Approximate values from a learned model (not simulated directly).

We ran ML-DFT-r2SCAN on amorphous La-Ta-Si-O-N (cation ratio La:Ta:Si = 46:31:23, N/(N+O) = 0.1) (remark: a learned potential made the glass) and found that its estimated band gap including tail states is 3.57 eV.

We ran ML-DFT-r2SCAN on amorphous Si-Y-Al-O-N (cation ratio Si:Y:Al = 85:10:5, N/(N+O) = 0.23) (remark: a learned potential made the glass) and found that its estimated band gap including tail states is 3.75 eV.

We ran ML-DFT-HSE06 on amorphous Mg–Ge–Te–Se (14 at.% Mg, 33 at.% Ge, 8 at.% Te and 45 at.% Se) (remark: a learned potential made the glass) and found that its estimated bandgap without tail states is 2.14 eV.

When amorphous Ge–As–S (6 at.% Ge, 9 at.% As and 85 at.% S) is calculated with ML-DFT-HSE06 (remark: a learned potential made the glass), the estimated bandgap without tail states is 3.10 eV.

We ran ML-DFT-HSE06 on amorphous Te44Si15Se41 (remark: a learned potential made the glass) and found that its estimated bandgap without tail states is 1.74 eV.

When amorphous Si0.62Sc0.33La0.05Ox is calculated with ML-DFT-r2SCAN (remark: a learned potential made the glass), the estimated band gap including tail states is 4.32 eV.

When amorphous Si–As–Se (14 at.% Si, 53 at.% As and 33 at.% Se) is calculated with ML-DFT-HSE06 (remark: a learned potential made the glass), the estimated bandgap without tail states is 2.06 eV.

When amorphous Ge54Te21Se25 is calculated with ML-DFT-HSE06 (remark: a learned potential made the glass), the estimated bandgap without tail states is 1.45 eV.

When amorphous Ge26Si15Sb11Te28Se20 is calculated with ML-r2SCAN+D3 (remark: a learned potential made the glass), the estimated bandgap without tail states is 1.21 eV.

We ran ML-DFT-r2SCAN on amorphous Si-Ta-Ti-O-N (cation ratio Si:Ta:Ti = 69:19:12, N/(N+O) = 0.39) (remark: a learned potential made the glass) and found that its estimated band gap including tail states is 2.08 eV.

When amorphous Ta–Ge–Sb–S (9 at.% Ta, 26 at.% Ge, 10 at.% Sb and 55 at.% S) is calculated with ML-DFT-HSE06 (remark: a learned potential made the glass), the estimated bandgap without tail states is 2.20 eV.

We ran ML-r2SCAN+D3 on amorphous Ge16Si16As6Se62 (remark: a learned potential made the glass) and found that its estimated bandgap without tail states is 1.90 eV.

We ran ML-DFT-HSE06 on amorphous Ga–Ge–Si–Se (15 at.% Ga, 18 at.% Ge, 25 at.% Si and 42 at.% Se) (remark: a learned potential made the glass) and found that its estimated bandgap without tail states is 2.03 eV.

We ran ML-DFT-r2SCAN on amorphous Sc0.6Si0.34Ti0.06Ox (remark: a learned potential made the glass) and found that its estimated band gap including tail states is 3.63 eV.

We ran ML-r2SCAN+D3 on amorphous Ga–As–S (9 at.% Ga, 14 at.% As and 77 at.% S) (remark: a learned potential made the glass) and found that its estimated bandgap without tail states is 1.81 eV.

We ran ML-DFT-r2SCAN on amorphous Si-Al-O-N (cation ratio Si:Al = 57:43, N/(N+O) = 0.21) (remark: a learned potential made the glass) and found that its estimated band gap including tail states is 3.74 eV.

We ran ML-r2SCAN+D3 on amorphous Sb12Ge27Ga9Se52 (remark: a learned potential made the glass) and found that its estimated bandgap without tail states is 1.49 eV.

We ran ML-r2SCAN+D3 on amorphous Ga–Ge (85 at.% Ga and 15 at.% Ge) (remark: a learned potential made the glass) and found that its estimated bandgap without tail states is 1.71 eV.

We ran ML-r2SCAN+D3 on amorphous As28Ga13S52Se7 (remark: a learned potential made the glass) and found that its estimated bandgap without tail states is 1.78 eV.

When amorphous Ge26Ga12As11Se24Te27 is calculated with ML-r2SCAN+D3 (remark: a learned potential made the glass), the estimated bandgap without tail states is 1.25 eV.

We ran ML-DFT-HSE06 on amorphous Se–S (65 at.% Se and 35 at.% S) (remark: a learned potential made the glass) and found that its estimated bandgap without tail states is 2.53 eV.

When amorphous Sb70Sr30 oxide is calculated with ML-DFT-r2SCAN (remark: a learned potential made the glass), the estimated band gap including tail states is 2.78 eV.

We ran ML-r2SCAN+D3 on amorphous Si–Sb–Te–Se–S (17 at.% Si, 22 at.% Sb, 15 at.% Te, 32 at.% Se and 14 at.% S) (remark: a learned potential made the glass) and found that its estimated bandgap without tail states is 1.72 eV.

We ran ML-DFT-HSE06 on amorphous La0.55Al0.27Si0.18Ox (remark: a learned potential made the glass) and found that its estimated band gap including tail states is 5.34 eV.